Estimates, from a fitted model

For each compound: ML-estimated modulus of rigidity [GPa]; ML-estimated bulk modulus B [GPa]; ML-estimated Debye characteristic temperature [K]; ML-estimated melting point [K]
C1 Co2 O4 51 126 499 1396
Cl9 K1 Mo6 S14 7.9 16.8 181 630
Bi1 In1 Se5 Sr2 20.6 43.2 198 1235
Tb2 Te7 Zr2 (No. 227) 25.0 45.3 194 1584
P0.8As0.2I3 5.4 9.3 104 399
Ni1 Pb2 24.0 71 166 797
LaFeC2 70 145 441 1835
Pd3 S5 Tl4 11.4 31.3 144 896
Sr0.42Ni4Sb9.08Sn2.92 42.1 78 255 1033
TbAl2FeCo 58 103 369 1377
Co1 Fe1 Pd1 64 175 353 1507